Properties predicted by machine learning for possibly hypothetical materials (not calculations):

orthorhombic Fe₂Zn₂La₄AsC (Cmmm) / ML-r²SCAN / ρ × λ (best axis): 32.7 ×10⁻¹⁶ Ω m²
monoclinic Ga₃Rh₂Ca₂ (C2/m) / ML-r²SCAN / ρ × λ (best axis): 14.6 ×10⁻¹⁶ Ω m²
tetragonal O₂CoIn (P4/mmm) / ML-r²SCAN / ρ × λ (best axis): 28.7 ×10⁻¹⁶ Ω m²
tetragonal Zn₂ScGeSi (I4mm) / ML-r²SCAN / ρ × λ (best axis): 13.6 ×10⁻¹⁶ Ω m²
tetragonal CoSc₂As (P4/mmm) / ML-r²SCAN / ρ × λ (best axis): 19.4 ×10⁻¹⁶ Ω m²
rhombohedral Ir₂Si (R3̄m) / ML-r²SCAN / ρ × λ (best axis): 5.97 ×10⁻¹⁶ Ω m²
tetragonal Rh₉Ir₃Ti₁₂Y₂ (P4/mmm) / ML-r²SCAN / ρ × λ (best axis): 10.2 ×10⁻¹⁶ Ω m²
orthorhombic Y₂Rh₃Mg (Cmmm) / ML-r²SCAN / ρ × λ (best axis): 15.4 ×10⁻¹⁶ Ω m²
TlSb2O6 (P42/mnm) / ML-r²SCAN / ρ × λ (best axis): 29.3 ×10⁻¹⁶ Ω m²
trigonal Bi₆Hg₉Cd₆VTe₁₇ (P3̄m1) / ML-r2SCAN+rVV10 / ρ × λ (best axis): 185 ×10⁻¹⁶ Ω m²
orthorhombic Li₂Mn₃Ga₆Sb₃Pt₂ (Ima2) / ML-r²SCAN / ρ × λ (best axis): 37.7 ×10⁻¹⁶ Ω m²
tetragonal Ag₅Mg₄As (P4/mmm) / ML-r²SCAN / ρ × λ (best axis): 11.7 ×10⁻¹⁶ Ω m²
rhombohedral Ba₂GaSi₅Mo₄C₂ (R3̄m) / ML-r²SCAN / ρ × λ (best axis): 21.1 ×10⁻¹⁶ Ω m²
SrGa2Zn (Pmma) / ML-r²SCAN / ρ × λ (best axis): 14.6 ×10⁻¹⁶ Ω m²
rhombohedral Rh₄Nb₃Ga (R3̄m) / ML-r²SCAN / ρ × λ (best axis): 14.3 ×10⁻¹⁶ Ω m²
trigonal Cu₃Ir₂ (P3̄m1) / ML-r²SCAN / ρ × λ (best axis): 6.40 ×10⁻¹⁶ Ω m²